Machine-learning estimates for possibly hypothetical materials (not calculations)

Compound & Symmetry & Case & Theory & Remark & Result \\
\hline
Mg2Ga2Se5 & P-3m1 & substitutional zinc on the gallium site (Zn(Ga)), Δμ at the growth limit of lowest defect ΔHf & ML-r2SCAN+rVV10 with HSE06 band edges & further charges may be stable & defect formation energy at mid-gap 0.16 eV \\
MgS0.25Se0.6875Te0.0625/In0.8125Al0.1875As on InP(001) & - & - & ML-HSE06+SOC & this method failed a lab check & valence band lineup (MgS0.25Se0.6875Te0.0625 measured from In0.8125Al0.1875As) -1.53 eV \\
P21 Te2O5(001) on F-43m GaN(110) & - & - & ML-r2SCAN+rVV10 with HSE06 band edges & - & valence band lineup (Te2O5 measured from GaN) -1.32 eV \\
Sn0.63In0.17Ge0.13Si0.07O1.92 glass & - & - & ML-r2SCAN with HSE06's shift & a learned potential made the glass; this method failed a lab check & estimated band gap energy by the Tauc method 2.48 eV \\
SnPTe3 & Pc & Te migration by the interstitial mechanism, path: the easiest & ML-r2SCAN on a learned potential's paths & - & diffusion barrier 0.32 eV \\
AgTiVO5 & P2_1/c & - & ML-r2SCAN+rVV10 & - & bulk modulus B 94 GPa \\
Y4Cu6Te8Se & P4/mmm & - & ML-DFT (r2SCAN) & - & mean linear CTE at 300 K 16.8 ×10⁻⁶ K⁻¹ \\
Ta3MoC4 & Pm-3m & - & ML-DFT (r2SCAN) & - & bulk modulus B 343 GPa \\
Tm5GaTe4 & C2/m & - & ML-DFT (r2SCAN) & 4f levels left out & estimated bandgap energy 0.00 eV \\
Y2Ru2O7 & P6_3mc & - & ML-DFT (r2SCAN) & - & mean linear CTE at 300 K 6.6 ×10⁻⁶ K⁻¹ \\
Hf3Mn2Pd & P4/mmm & (102) surface & an ML model of the study of adsorption in HSE06 (starting from r2SCAN's structures) & - & NH3 adsorption energy (HSE06) -1.19 eV \\
Sm4Ti4NbAlO18 & Pbcn & - & ML-DFT (r2SCAN) & - & direction-averaged phonon thermal conductivity of the isotopically pure crystal at 300 K from the Boltzmann transport equation with r2SCAN 2.82 W/mK \\
In0.75Ga0.25As/ZnS0.0625Te0.9375 on GaAs(001) & - & - & ML-HSE06+SOC & this method failed a lab check & conduction band lineup (ZnS0.0625Te0.9375 measured from In0.75Ga0.25As) 1.13 eV \\
Zr6AlPtO & Fmmm & - & ML-DFT (r2SCAN) & - & formation energy per atom -1.03 eV/atom \\
PtSi(100)/BeS(110) & - & - & ML-r2SCAN+rVV10 with HSE06 band edges & this method failed a lab check & n-type barrier height 1.81 eV \\
Zr & P6/mmm & isolated Ir solute atom & ML-DFT (r2SCAN) & - & solution energy E_sol (elemental solute reference) -0.76 eV \\
InAs/Cd0.1875Mg0.8125S0.5625Se0.4375 heterostructure, strained to InAs (001) & - & - & ML-HSE06+SOC & this method failed a lab check & valence band lineup (InAs measured from Cd0.1875Mg0.8125S0.5625Se0.4375) 1.55 eV \\
TiTa8 & I4/mmm & paired Ti-on-Ta and Ta-on-Ti antisites, charge: 0 & ML-DFT (r2SCAN) & - & antisite pair formation energy (nearby sites) -0.17 eV \\
S0.64Si0.27Ge0.09 glass & - & - & ML-r2SCAN with HSE06's shift & a learned potential made the glass; this method failed a lab check & estimated band gap energy by the Tauc method 2.72 eV \\
Ca3GeO(110) on LiO(11-20) & - & - & ML-r2SCAN+rVV10 with HSE06 band edges & - & valence band lineup (Ca3GeO measured from LiO) 3.50 eV \\
YP (110) surface & F-43m & from the bulk band edges & ML-r2SCAN+rVV10 & - & ionisation energy 4.95 eV \\
BaErAgS3 & Cmcm & - & ML-DFT (r2SCAN) & without LO-TO splitting & highest phonon wavenumber at q = 0 (without LO–TO splitting) 286 cm-1 \\
BaCaThPo4 & P2/m & - & ML-DFT (r2SCAN) & - & formation energy per atom -1.46 eV/atom \\
Y2RhIn & Fm-3m & - & ML-DFT (r2SCAN) & - & bulk modulus B 86 GPa \\
Sr2Ag(PO4)2 & C2/m & substitutional niobium on the strontium site (Nb(Sr)) & ML-r2SCAN with HSE06 band edges & further charges may be stable & trap level Et − Ev (+/0) 1.67 eV \\
CaMgRu3 & I-4m2 & - & ML-DFT (r2SCAN) & - & estimated bandgap energy 0.00 eV \\
Na10Be3BiF21 & R-3 & - & ML-DFT (r2SCAN) & - & high-frequency dielectric constant 1.94 \\
BaGa2O4 & C2 & - & ML-hybrid DFT (HSE06) & - & high-frequency dielectric constant 3.08 \\
SiScTaIr2 & I-4m2 & - & ML-DFT (r2SCAN) & - & formation energy per atom -0.84 eV/atom \\
CsLi2AgOsI2Br6 & P312 & - & ML-r2SCAN and r2SCAN+rVV10 & - & low-frequency dielectric constant 7.5 \\
CuPd(110) on B-terminated Ta2B(001) (CuAl2 type) & - & - & ML-r2SCAN+rVV10 & this method failed a lab check & ideal work of separation 4.17 J m-2 \\
Li2MoOF5 & Cm & Li migration by the vacancy mechanism, charge: 1, path: the easiest & ML-r2SCAN+U on a learned potential's paths & - & diffusion barrier 0.55 eV \\